{"formula": "amorphous SiO2–CaO–HfO2 (59 mol% SiO2, 20 mol% CaO, 21 mol% HfO2)", "xc": "ML-r2SCAN+rVV10", "remark": "a learned potential made the glass", "Young modulus [GPa]": 78}
{"formula": "Ru(0001)–Ta2Si(101) (CuAl2 type) interface", "xc": "ML-r2SCAN+rVV10", "remark": "this method failed a lab check", "ideal work of separation [J m⁻²]": 5.18}
{"formula": "amorphous Ta40Ti36Y12Zr12 oxide", "xc": "ML-r2SCAN+rVV10", "remark": "a learned potential made the glass", "Young modulus [GPa]": 108}
{"formula": "CaGa2ON2", "sg": "Cmc21", "case": "temperature: 300", "xc": "ML-r2SCAN", "lattice contribution to the thermal conductivity at 300 K (directional average, single isotope per element, r2SCAN + BTE) [W/m-K]": 19.0}
{"formula": "ZnFe(CO3)2", "sg": "P-1", "xc": "ML-r2SCAN+U", "remark": "without LO-TO splitting", "highest Γ-point phonon frequency [1/cm]": 1427}
{"formula": "HfSnO4", "sg": "No. 4", "case": "V_{Hf}, optimal growth conditions for forming the defect", "xc": "ML-r2SCAN with HSE06 band edges", "remark": "further charges may be stable", "formation energy with the Fermi level at midgap [eV]": 6.16}
{"formula": "Ba10CaLaGa4Au4", "sg": "P-4m2", "xc": "ML-r2SCAN", "plasma frequency [eV]": 1.91}
{"formula": "DyAu2Ge", "sg": "Fm-3m", "xc": "ML-r2SCAN", "electrical resistivity at 300 K [μΩ·cm]": 37.5}
{"formula": "BeHfN2", "sg": "P3m1", "case": "temperature: 300", "xc": "ML-r2SCAN", "lattice contribution to the thermal conductivity at 300 K (directional average, single isotope per element, r2SCAN + BTE) [W/m-K]": 10.6}
{"formula": "amorphous SiO2/HfO2 gate stack with 75% P–25% Sc oxide dipole layer", "xc": "ML-r2SCAN", "remark": "a learned potential made the glass; this method failed a lab check; the HfO2 is largely crystalline", "ΔV_T [V]": -0.395}
{"formula": "BaPt2S3", "sg": "P41212", "case": "interstitial Ni, in the growth that favours it most", "xc": "ML-r2SCAN with HSE06 band edges", "remark": "further charges may be stable", "formation energy with the Fermi level at midgap [eV]": 1.52}
{"formula": "RbGeBi", "sg": "No. 87", "xc": "ML-r2SCAN", "electronic part of the relative permittivity at the r²SCAN level": 10.7}
{"formula": "amorphous SiO2/HfO2 gate stack with 75% V–25% Ga oxide dipole layer", "xc": "ML-r2SCAN", "remark": "a learned potential made the glass; this method failed a lab check; the HfO2 is largely crystalline", "ΔV_T [V]": -0.105}
{"formula": "(10-1) V2Mo3Cr2 surface", "sg": "No. 12", "xc": "ML-r2SCAN", "work function φ [eV]": 3.88}
{"formula": "amorphous Si63Al23Y14 oxide", "xc": "ML-r2SCAN", "remark": "a learned potential made the glass", "total dielectric constant (electronic + ionic)": 6.22}
{"formula": "(100) Si3P4 surface", "sg": "No. 62", "xc": "ML-r2SCAN", "ionisation energy [eV]": 5.51}